ML estimates for real and hypothetical materials (not first-principles results).

Within ML-r2SCAN+rVV10 with HSE06 band edges, a film of hexagonal MoTe2 (0001) on TiO2 (101) [I41/amd] is found to have a valence-band offset (MoTe2 minus TiO2) of 3.0 eV.

Within ML-r2SCAN+rVV10, CdSrI4 in I41cd (temperature: 300) is found to have an isotropic average of the lattice thermal conductivity tensor at 300 K without isotopic disorder (phonon Boltzmann equation, r2SCAN meta-GGA) of 0.31 W m-1 K-1.

Sr5Al2Bi6 in #55 was studied in ML-HSE06+D3, where its heat of formation equals -0.8 eV per atom.

Within ML-HSE06 on a learned potential's paths, Mg_i migration in MgCd7Te8 in #216 (ion charge: 2, path: the easiest) is found to have a diffusion energy barrier of 0.8 eV.

La-Hf-Te-Zr-O glass (cation ratio La:Hf:Te:Zr = 54:37:6:3) was studied in ML-r2SCAN+rVV10 (remark: a learned potential made the glass), where its energy of formation equals -3.6 eV per atom.

Within ML-r2SCAN+rVV10 with HSE06 band edges, the fcc Pd (100)/layered antiperovskite Na4OI2 (001) interface (remark: this method failed a lab check) is found to have a Schottky barrier height for electrons of 1.5 eV.

Na2LiBiCl6 in #146 was studied in ML-HSE06, where its estimated bandgap equals 5.0 eV.

Be35Sn2Se8S31 in #119 was studied in ML-r²SCAN, where its high-frequency dielectric constant ε∞ (r2SCAN) equals 5.3.